| Compound | Symmetry | System | Theory | Remark | Result |
|---|---|---|---|---|---|
| amorphous Si55B31Zn14 oxide | - | - | ML-r2SCAN+rVV10 | a learned potential made the glass | formation energy -2.68 eV/atom |
| DyAgBr4 (dysprosium silver bromide) | Cmmm | (100) surface | ML-r2SCAN | 4f levels left out | ionization potential 6.49 eV |
| magnesium metasilicate | C2/c | - | ML-r2SCAN | - | mean electron mass 0.45 electron masses |
| LaC2–Ge(111) interface | - | - | ML-r2SCAN | - | interface energy -0.25 J/m² |
| MgSc2Zn4Mo2S11 | Imma | - | ML-HSE06 | - | estimated band gap 1.76 eV |
| BaSr3Pd | I4mm | - | ML-r2SCAN+rVV10 | - | shear modulus 9.4 GPa |
| YScFeB3O9 | P21 | Sc and Fe on each other's sites, charge: 0 | ML-r2SCAN | - | energy to exchange two nearby atoms 0.34 eV |
| cubic AuZn(110)/orthorhombic InGaN2(010) [wurtzite (10-10)] interface | - | - | ML-r2SCAN+rVV10 with HSE06 band edges | this method failed a lab check | electron barrier 0.22 eV |